Predictions of a model fitted to DFT (not simulated directly).

According to ML-HSE06 with spin–orbit coupling, the Al0.8125Ga0.1875As0.9375P0.0625/AlAsSb (Sb fraction 0.5) heterojunction grown on InAs0.0625P0.9375(001) (remark: this method failed a lab check) has a valence-band offset (Al0.8125Ga0.1875As0.9375P0.0625 minus AlAs0.5Sb0.5) of -0.25 eV.

According to ML-HSE06 with spin–orbit coupling, Si0.28125Ge0.71875/MgS0.5625Se0.4375 on GaAs(110) (remark: this method failed a lab check) has a valence-band offset (Si0.28125Ge0.71875 minus MgS0.5625Se0.4375) of 2.42 eV.

According to ML-HSE06 with spin–orbit coupling, the In0.5625Al0.4375As0.375P0.625/AlAsP (P fraction 0.0625) heterojunction grown on AlP(001) (remark: this method failed a lab check) has a valence-band offset (In0.5625Al0.4375As0.375P0.625 minus AlAs0.9375P0.0625) of 0.19 eV.

At the ML-HSE06 with spin–orbit coupling level, the CdTe/CdMgTe (Cd fraction 0.8125) heterojunction grown on MgTe(001) (remark: this method failed a lab check) shows a valence-band offset (CdTe minus Cd0.8125Mg0.1875Te) of 0.13 eV.

At the ML-HSE06 with spin–orbit coupling level, the In0.9375Al0.0625As0.875Sb0.125/Al0.125Ga0.875As0.25Sb0.75 heterojunction grown on In0.375Al0.625As(001) (remark: this method failed a lab check) shows a valence-band offset (In0.9375Al0.0625As0.875Sb0.125 minus Al0.125Ga0.875As0.25Sb0.75) of -0.31 eV.

At the ML-HSE06 with spin–orbit coupling level, the AlPSb (Sb fraction 0.0625)/ZnS heterojunction grown on GaP(001) (remark: this method failed a lab check) shows a valence-band offset (AlP0.9375Sb0.0625 minus ZnS) of 1.05 eV.

According to ML-HSE06 with spin–orbit coupling, the GaSb/SiGe (Ge fraction 0.875) heterojunction grown on GaAs(110) (remark: this method failed a lab check) has a valence-band offset (GaSb minus Si0.125Ge0.875) of 0.63 eV.

At the ML-HSE06 with spin–orbit coupling level, the InAs/AlGaSb (Al fraction 0.375) heterojunction grown on In0.1875Al0.8125Sb(001) (remark: this method failed a lab check) shows a valence-band offset (InAs minus Al0.375Ga0.625Sb) of -0.34 eV.

According to ML-HSE06 with spin–orbit coupling, the GaAsP (P fraction 0.6875)/AlAs heterojunction grown on GaAs(001) (remark: this method failed a lab check) has a valence-band offset (GaAs0.3125P0.6875 minus AlAs) of 0.40 eV.

At the ML-HSE06 with spin–orbit coupling level, In0.1875Al0.125Ga0.6875As/ZnSe on GaAs(001) (remark: this method failed a lab check) shows a valence-band offset (In0.1875Al0.125Ga0.6875As minus ZnSe) of 0.93 eV.

According to ML-HSE06 with spin–orbit coupling, Cd0.5625Mg0.4375Se0.75Te0.25/CdSe on GaSb(110) (remark: this method failed a lab check) has a valence-band offset (Cd0.5625Mg0.4375Se0.75Te0.25 minus CdSe) of 0.07 eV.

At the ML-HSE06 with spin–orbit coupling level, Hg0.4375Cd0.1875Mg0.375Te/Hg0.375Cd0.625S0.25Te0.75 on CdTe(001) (remark: this method failed a lab check) shows a valence-band offset (Hg0.4375Cd0.1875Mg0.375Te minus Hg0.375Cd0.625S0.25Te0.75) of -0.12 eV.

According to ML-HSE06 with spin–orbit coupling, In0.375Al0.4375Ga0.1875As/Al0.875Ga0.125As on GaAs0.875Sb0.125(001) (remark: this method failed a lab check) has a valence-band offset (In0.375Al0.4375Ga0.1875As minus Al0.875Ga0.125As) of 0.32 eV.

According to ML-HSE06 with spin–orbit coupling, the Al0.5625Ga0.4375As0.0625Sb0.9375/InGaP (In fraction 0.875) heterojunction grown on In0.0625Ga0.9375As(001) (remark: this method failed a lab check) has a valence-band offset (Al0.5625Ga0.4375As0.0625Sb0.9375 minus In0.875Ga0.125P) of 1.18 eV.

According to ML-HSE06 with spin–orbit coupling, InAs0.5P0.3125Sb0.1875/InP on InAs(001) (remark: this method failed a lab check) has a valence-band offset (InAs0.5P0.3125Sb0.1875 minus InP) of 0.37 eV.

At the ML-HSE06 with spin–orbit coupling level, the SiGe (Ge fraction 0.59375)/SiGe (Ge fraction 0.65625) heterojunction grown on InP(110) (remark: this method failed a lab check) shows a valence-band offset (Si0.40625Ge0.59375 minus Si0.34375Ge0.65625) of -0.03 eV.